Hf$_{4}$Nb$_{2}$O$_{13}$ [#46] by ML-DFT-r2SCAN → shear modulus 81 GPa
a-Bi-Nb-O-N (cation ratio Bi:Nb = 74:26, N/(N+O) = 0.64) by ML-r2SCAN+rVV10 (remark: a learned potential made the glass) → Young's modulus E 56 GPa
HfAl3 on Si(111) by ML-DFT-r2SCAN → specific interfacial energy 1.1 J/m2
FeNi3B2 [Fmm2] by ML-DFT-r2SCAN → bulk resistivity at room temperature 22 μΩ-cm
Be$_{2}$Si$_{2}$SbP$_{3}$ [#5], T/K = 300 by ML-DFT-r2SCAN → monoisotopic lattice thermal conductivity 62 W/(m·K)
V16Se15Br [Cm], (010) surface by ML-r2SCAN+rVV10 → workfunction 4.6 eV
Cs$_{3}$Al$_{2}$F$_{9}$ [#194] by ML-DFT-r2SCAN → predicted VBM–CBM gap 7.7 eV
BaTbIn$_{4}$ [#71], Ba–Tb antisite pair, charge: 0 by ML-DFT-r2SCAN → formation energy of a close antisite pair 0.5 eV
Ag$_{3}$BiSe$_{3}$ [#14] by ML-DFT-r2SCAN → r2SCAN high-frequency relative permittivity 12
Sr$_{0.5}$Pb$_{0.5}$SnO$_{3}$/PbTiO$_{3}$ interface (substrate: SrHf$_{0.75}$Ti$_{0.25}$O$_{3}$(001)) by an ML model of a dielectric-dependent hybrid + SOC (remark: this method failed a lab check) → E$_{v}$(Sr$_{0.5}$Pb$_{0.5}$SnO$_{3}$) - E$_{v}$(PbTiO$_{3}$) -0.6 eV
U2Co3As [P63/mmc], (10-10) surface by an ML model of the study of adsorption in HSE06+D4 (starting from r2SCAN's structures) → energy change on sulfur adsorption using the HSE06 hybrid functional with Grimme's D4 dispersion -2.9 eV
AgTa$_{3}$O$_{8}$ [#72], silver diffusion via vacancies, ion charge: 2, path: the easiest by ML-HSE06 on a learned potential's paths → migration energy 1.1 eV
CoAl(100)/InAs(100) by ML-r2SCAN+rVV10 (remark: this method failed a lab check) → work of interfacial separation 3.7 J/m2
MgCd4S5 [I-4], In on Cd's site by ML-r2SCAN+rVV10 with HSE06 band edges (remark: further charges may be stable) → (+1/0) donor level above the valence band 2.5 eV
Ta$_{5}$B$_{6}$ [#65], (1 3 1) slab by ML-DFT-r2SCAN → workfunction 4.4 eV
TaVO$_{4}$ [#12] by ML-r2SCAN+U → formation energy -3.0 eV atom⁻¹
Ag(111)/Na$_{4}$OI$_{2}$(001) interface, fit 2 by ML-r2SCAN+rVV10 with HSE06 band edges (remark: this method failed a lab check) → Schottky barrier to the conduction band 1.6 eV
SrF$_{2}$(111)/4H SiC(0001)A, fit 2 by ML-r2SCAN+rVV10 (remark: this method failed a lab check) → work of interfacial separation 1.3 J/m2
Y3SiSe2 [Pmma], (001) surface by ML-r2SCAN+rVV10 → specific surface energy 0.8 J/m2
MnAlCoO$_{4}$ [#160], Co–Mn antisite pair, charge: 0 by ML-DFT-r2SCAN → formation energy of a close antisite pair -0.1 eV
a-HfWO$_{x}$ (Hf:W = 65:35) by ML-r2SCAN+rVV10 (remark: a learned potential made the glass) → Young's modulus E 85 GPa
C$_{16}$H$_{13}$FO$_{2}$S [#2] by ML-r2SCAN+rVV10 → electron effective mass m* 7 m0
NbTcBe$_{4}$ [#186] by ML-DFT-r2SCAN → ħω_p 2.3 eV
HfTa$_{2}$C$_{2}$ [#71], (1 0 3) slab by ML-DFT-PBEsol → specific surface energy 2.4 J/m2